ML-r2SCAN+SOC gives SrIF (P4/nmm) a k-linear spin-splitting coefficient of the valence band of 0.0000 eV Å. ML-r2SCAN+SOC gives Rb3NaS2 (Ibam) a k-linear spin-splitting coefficient of the valence band of 0.0000 eV Å. ML-r2SCAN+SOC predicts that HfTi2Pt3O12 (C2) has a k-linear spin-splitting coefficient of the valence band of 0.2131 eV Å. ML-r2SCAN+SOC gives Rb2Li14Sn3O14 (Immm) a k-linear spin-splitting coefficient of the valence band of 0.0000 eV Å. ML-r2SCAN+SOC predicts that ScAl2FeHg4O10 (P6_3/mmc) has a k-linear spin-splitting coefficient of the valence band of 0.0000 eV Å. ML-r2SCAN+SOC gives C6H4Ag2N4 (P2_1/c) a k-linear spin-splitting coefficient of the valence band of 0.0000 eV Å. ML-r2SCAN+SOC gives Rb2TiO2S (C2/c) a k-linear spin-splitting coefficient of the valence band of 0.0000 eV Å. ML-r2SCAN+SOC gives PtTiS4 (P-3m1) a k-linear spin-splitting coefficient of the valence band of 0.0000 eV Å. ML-r2SCAN+SOC gives C5H12Cl3Cu2O (P-1) a k-linear spin-splitting coefficient of the valence band of 0.0000 eV Å. ML-r2SCAN+SOC gives Y3Sc5O12 (P21/m) a k-linear spin-splitting coefficient of the valence band of 0.0000 eV Å. ML-r2SCAN+SOC predicts that BaSiN2 (P2_1/c) has a k-linear spin-splitting coefficient of the valence band of 0.0000 eV Å. ML-r2SCAN+SOC predicts that PaHCl6 (P-1) has a k-linear spin-splitting coefficient of the valence band of 0.0000 eV Å.